- P-62m NaO(0001) on I-42d CuBSe2(101): ML-r2SCAN+rVV10 with HSE06 band edges valence offset (film less substrate) -1.19 eV
- rhombohedral AlF<sub>3</sub> (10-14)/monoclinic Cu<sub>2</sub>GeSe<sub>3</sub> (010) junction: ML-r2SCAN+rVV10 with HSE06 band edges valence offset (film less substrate) -6.86 eV
- perovskite CaSnO<sub>3</sub> (001)/cubic AlP (110) junction: ML-r2SCAN+rVV10 with HSE06 band edges valence offset (film less substrate) -2.61 eV
- P63/mmc Al5C3N(0001) on P3121 GeO2(10-11): ML-r2SCAN+rVV10 with HSE06 band edges valence offset (film less substrate) 3.36 eV
- P4/nmm BaHfN2(001) on R-3m Sr3As2O8(0001): ML-r2SCAN+rVV10 with HSE06 band edges valence offset (film less substrate) 3.65 eV
- I222 Ag2BaSnS4(001) on Fdd2 PdF4(110): ML-r2SCAN+rVV10 with HSE06 band edges valence offset (film less substrate) 2.04 eV
- α-Mg<sub>3</sub>Sb<sub>2</sub> (10-11)/hexagonal ZnO (0001)A junction: ML-r2SCAN+rVV10 with HSE06 band edges valence offset (film less substrate) 2.50 eV
- chalcopyrite CuBS<sub>2</sub> (110)/cation-ordered rock-salt Li<sub>3</sub>NbO<sub>4</sub> (110) junction: ML-r2SCAN+rVV10 with HSE06 band edges valence offset (film less substrate) 2.22 eV
- tetragonal K<sub>2</sub>PdCl<sub>4</sub> (001)/cubic InP (110) junction: ML-r2SCAN+rVV10 with HSE06 band edges valence offset (film less substrate) -0.95 eV
- P21/c NdSe2(100) on P41212 SiO2(001): ML-r2SCAN+rVV10 with HSE06 band edges (remark: 4f levels left out) valence offset (film less substrate) 3.96 eV
- tetragonal ThOTe (001)/rhombohedral Al<sub>2</sub>O<sub>3</sub> (01-12) junction, coincidence cell 2: ML-r2SCAN+rVV10 with HSE06 band edges valence offset (film less substrate) 2.47 eV
- tetragonal Ba<sub>2</sub>OTe (001)/tetragonal Ba<sub>4</sub>As<sub>2</sub>O (001) junction: ML-r2SCAN+rVV10 with HSE06 band edges valence offset (film less substrate) -0.93 eV
- orthorhombic Sr<sub>2</sub>Sn (100)/trigonal MgI<sub>2</sub> (0001) junction: ML-r2SCAN+rVV10 with HSE06 band edges valence offset (film less substrate) 4.10 eV
- cubic NbRuSb (100)/β-TeO<sub>3</sub> (10-11) junction: ML-r2SCAN+rVV10 with HSE06 band edges valence offset (film less substrate) 2.84 eV
- SiO<sub>2</sub> (101) (I-42d)/rhombohedral RbLaSe<sub>2</sub> (0001) junction: ML-r2SCAN+rVV10 with HSE06 band edges valence offset (film less substrate) -5.68 eV
- Cmcm Ca3VN3(100) on F-43m BN(100): ML-r2SCAN+rVV10 with HSE06 band edges valence offset (film less substrate) 1.40 eV